Table 1. Selected properties of OsAl3. ML-estimated enthalpy of formation: -0.44 eV/atom
As a reference point, Cu2MoO5 has an ML-estimated bandgap of 2.29 electron volts.
The room-temperature ML-estimated melting point T_m of KSrGaTe2S is 1212 kelvin.
ML-estimated polycrystalline Poisson's ratio of Ca0.99Pr0.01SiO3 at 300 K: 0.26